Formula	Space group	Method	Absolute value of the hydrostatic piezoelectric charge coefficient [pC/N]
Au₆Sn₇Ag₁₄Sr₇Rb₄S₃₃	Pmn2₁, orthorhombic	ML-DFT-r2SCAN	1.24